Surrogate-model predictions

Compound  Functional  Remark  Result
Pt2Si(100) deposited on In4Se3(010)  surrogate r2SCAN+rVV10  this method failed a lab check: work of separation  work of separation per unit area 1.32 J/m²
ScSb(100) deposited on Co2MnGe(111)  surrogate r2SCAN+rVV10  -  work of separation per unit area 2.73 J/m²
P4/mmm CoPt(001) on P6/mmm TaB2(0001)  surrogate r2SCAN+rVV10  -  work of separation per unit area 6.03 J/m²
SrPd2(100) deposited on TiSb2(101)  surrogate r2SCAN+rVV10  -  work of separation per unit area 2.22 J/m²
NbRh3(110) deposited on ZrN(100)  surrogate r2SCAN+rVV10  -  work of separation per unit area 3.26 J/m²
P63/mmc ZrNi3(10-11) on Fm-3m MgSe(100)  surrogate r2SCAN+rVV10  this method failed a lab check: work of separation  work of separation per unit area 1.73 J/m²
Ag2F(01-11) deposited on LiAlGe(110)  surrogate r2SCAN+rVV10  this method failed a lab check: work of separation  work of separation per unit area 1.95 J/m²
Hf3AlN(010) deposited on bcc W(100)  surrogate r2SCAN+rVV10  -  work of separation per unit area 5.12 J/m²
tetragonal BaTiO3(110) deposited on HgCdO2(100)  surrogate r2SCAN+rVV10  -  work of separation per unit area 1.06 J/m²
interface between Pd(111) and Li2O(111)  surrogate r2SCAN+rVV10  this method failed a lab check: a work of adhesion's change between two substrates  interface separation energy 0.81 J/m²
V(100) deposited on BaO(100)  surrogate r2SCAN+rVV10  this method failed a lab check: work of separation  work of separation per unit area 1.11 J/m²
Cs(110) deposited on Li2Te(111)  surrogate r2SCAN+rVV10  this method failed a lab check: work of separation  work of separation per unit area 0.31 J/m²